Values estimated by a neural network for known or invented materials

With ML-r2SCAN, we obtain for a (001) slab of Ti$_2$Mn$_2$In$_2$Fe$_3$ (Amm2) a WF of 4.2 eV.
With ML-r²SCAN+rVV10, we obtain for bilayer Ga2PO5(OH) (remark: this method failed a lab check) a work of separation W$_{sep}$ of 0.42 J/m^2.
With ML-HSE06, we obtain for Ag$_3$HfPd$_3$O$_8$ (C2/m) an estimated band gap of 0.4 eV.
With ML-r2SCAN, we obtain for Nb2Pt3Se8 (Pbam) an ion-clamped dielectric constant of 13.
Calculations on CrSi2-type NbGe$_2$(10$\bar{1}$0)/InSe(0001) (P6$_3$/mmc) with ML-r²SCAN+rVV10 (remark: this method failed a lab check) yield a W$_{sep}$ of 0.8 J/m^2.
With ML-r2SCAN, we obtain for Ba$_3$SnNb$_8$S$_{24}$ (P$\bar{1}$) a modulus of rigidity (G) of 15 GPa.
With ML-r2SCAN, we obtain for the neutral O vacancy (V_O) in trigonal Cs2Ca12CuB18O42 (P3m1) (at the O-rich extreme) a defect formation energy of 0.6 eV.
With ML-r²SCAN with HSE06 band edges, we obtain for the Mg$_{\mathrm{Ga}}$ defect in GaAlP$_2$ (I$\bar{4}$2d) (remark: further charges may be stable) an acceptor level (0/-1) above E$_v$ of 0.1 eV.